Throughout this document, values are a machine-learned model's estimates of what the named functional would produce, not calculations or measurements. Some random noise has been added.

We consider Nb at an interstitial site and a substitutional F atom on neighbouring sites in silicon, for which the surrogate HSE06 binding energy (drop in energy from two distant neutral defects to one neutral pair) is 2.2 eV.
[surrogate HSE06] The interstitial trapping energy for one C atom in an interstitial position attached to a complex of one vacancy and four S on adjoining lattice sites in Si (Fd-3m) (remark: all defects neutral) is about 0.3 eV.
In this work, the segregation energy for the Fe_i defect at the Si(001) face beneath a layer of NiGe (remark: an idealized interface) at the surrogate r2SCAN level is -2.92 eV.
If surrogate r2SCAN is used for vanadium at an interstitial site at the interface of Ge(001) with an overlayer of Pt (remark: an idealized interface), the resulting segregation energy (dopant energy at the best interface site minus that inside the semiconductor) is about -2.1 eV.
For the pairwise binding energy for a single Ge atom replacing Sn immediately neighbouring substitutional Ba on the Sn site in SnO (remark: all defects neutral), the surrogate HSE06 value is about 0.28 eV.
The dopant segregation energy (positive if the dopant prefers the semiconductor interior to every interface site) obtained with surrogate r2SCAN for the Bi-on-Si substitution located at the Si(001)/RhGa (relaxed from COD 1540930) boundary (remark: an idealized interface) is -1.20 eV.
For the Rh(111)/LaAlO3(10-14) (rhombohedral perovskite structure) interface with 7.4 atoms/nm² of S (remark: this method failed a lab check: a work of adhesion's change between two substrates), the relaxed film-substrate work of separation at the surrogate r2SCAN+rVV10 level of theory is 0.4 J/m².
